{"formula": "NaTaO3/SrTiO3 on SrGeO3(001)", "xc": "an ML model of a dielectric-dependent hybrid + spin-orbit coupling", "remark": "this method failed a lab check", "valence-band offset (NaTaO3 minus SrTiO3) [eV]": -0.63}
{"formula": "SrxPb1−xTiO3 (x = 0.5)/PbTiO3 heterojunction on Sr0.5Ca0.5HfO3(001)", "xc": "an ML model of a dielectric-dependent hybrid + spin-orbit coupling", "remark": "this method failed a lab check", "valence-band offset (Sr0.5Pb0.5TiO3 minus PbTiO3) [eV]": -0.15}
{"formula": "β-Al1.25In0.5Ga0.25O3/β-Al1.25In0.25Ga0.5O3 heterojunction on β-Ga2O3(−201)", "xc": "an ML model of a dielectric-dependent hybrid + spin-orbit coupling", "remark": "this method failed a lab check", "valence-band offset (β-Al1.25In0.5Ga0.25O3 minus β-Al1.25In0.25Ga0.5O3) [eV]": 0.24}
{"formula": "BiScO3/PbHfO3 heterojunction on Y0.5Bi0.5GaO3(001)", "xc": "an ML model of a dielectric-dependent hybrid + spin-orbit coupling", "remark": "this method failed a lab check", "valence-band offset (BiScO3 minus PbHfO3) [eV]": 0.05}
{"formula": "Ba0.5Pb0.5Sn0.5Ti0.5O3/LaScxLu1−xO3 (x = 0.5) heterojunction on Ba0.5Ca0.5HfO3(001)", "xc": "an ML model of a dielectric-dependent hybrid + spin-orbit coupling", "remark": "this method failed a lab check", "valence-band offset (Ba0.5Pb0.5Sn0.5Ti0.5O3 minus LaSc0.5Lu0.5O3) [eV]": 0.03}
{"formula": "La0.5Y0.5InO3/KTaO3 on PbSnO3(001)", "xc": "an ML model of a dielectric-dependent hybrid + spin-orbit coupling", "remark": "this method failed a lab check", "valence-band offset (La0.5Y0.5InO3 minus KTaO3) [eV]": -0.01}
{"formula": "β-Al1.25In0.5Ga0.25O3/β-Al1.5In0.25Ga0.25O3 heterojunction on β-Al0.75In0.25GaO3(−201)", "xc": "an ML model of a dielectric-dependent hybrid + spin-orbit coupling", "remark": "this method failed a lab check", "valence-band offset (β-Al1.25In0.5Ga0.25O3 minus β-Al1.5In0.25Ga0.25O3) [eV]": 0.32}
{"formula": "β-(AlxIn1−x)2O3 (x = 0.75)/β-Al0.25In0.25Ga1.5O3 heterojunction on β-Al0.5In0.5GaO3(001)", "xc": "an ML model of a dielectric-dependent hybrid + spin-orbit coupling", "remark": "this method failed a lab check", "valence-band offset (β-Al1.5In0.5O3 minus β-Al0.25In0.25Ga1.5O3) [eV]": -0.33}
{"formula": "β-Al1.25In0.25Ga0.5O3/β-(AlxGa1−x)2O3 (x = 0.125) heterojunction on β-Al0.25Ga1.75O3(010)", "xc": "an ML model of a dielectric-dependent hybrid + spin-orbit coupling", "remark": "this method failed a lab check", "valence-band offset (β-Al1.25In0.25Ga0.5O3 minus β-Al0.25Ga1.75O3) [eV]": -0.17}
{"formula": "Sr0.5Ca0.5Zr0.25Ti0.75O3/NaTaxSb1−xO3 (x = 0.5) heterojunction on Sr0.5Pb0.5Zr0.25Sn0.75O3(001)", "xc": "an ML model of a dielectric-dependent hybrid + spin-orbit coupling", "remark": "this method failed a lab check", "valence-band offset (Sr0.5Ca0.5Zr0.25Ti0.75O3 minus NaTa0.5Sb0.5O3) [eV]": 0.50}
{"formula": "β-Al0.75In0.5Ga0.75O3/β-Ga2O3 heterojunction on β-Al0.25Ga1.75O3(010)", "xc": "an ML model of a dielectric-dependent hybrid + spin-orbit coupling", "remark": "this method failed a lab check", "valence-band offset (β-Al0.75In0.5Ga0.75O3 minus β-Ga2O3) [eV]": 0.08}
{"formula": "LaScO3/PbSn0.25Ti0.75O3 on LaInO3(001)", "xc": "an ML model of a dielectric-dependent hybrid + spin-orbit coupling", "remark": "this method failed a lab check", "valence-band offset (LaScO3 minus PbSn0.25Ti0.75O3) [eV]": -0.86}
{"formula": "NaNbO3/BaxSr1−xTiO3 (x = 0.5) heterojunction on Sr0.5Pb0.5SnO3(001)", "xc": "an ML model of a dielectric-dependent hybrid + spin-orbit coupling", "remark": "this method failed a lab check", "valence-band offset (NaNbO3 minus Ba0.5Sr0.5TiO3) [eV]": -0.11}
{"formula": "SrTiO3/NaTaO3 on SrGeS3(001)", "xc": "an ML model of a dielectric-dependent hybrid + spin-orbit coupling", "remark": "this method failed a lab check", "valence-band offset (SrTiO3 minus NaTaO3) [eV]": 0.65}
{"formula": "NaNbO3/LaScO3 on CaHfO3(001)", "xc": "an ML model of a dielectric-dependent hybrid + spin-orbit coupling", "remark": "this method failed a lab check", "valence-band offset (NaNbO3 minus LaScO3) [eV]": 0.10}
{"formula": "β-Al0.75In0.5Ga0.75O3/β-AlIn0.25Ga0.75O3 on β-Al0.5In0.25Ga1.25O3(−201)", "xc": "an ML model of a dielectric-dependent hybrid + spin-orbit coupling", "remark": "this method failed a lab check", "valence-band offset (β-Al0.75In0.5Ga0.75O3 minus β-AlIn0.25Ga0.75O3) [eV]": 0.35}